# Properties predicted by machine learning for real and hypothetical materials

- cubic Nb4Ga2C in Fd-3m: ML-r2SCAN meta-GGA ΔHf -0.47 eV per atom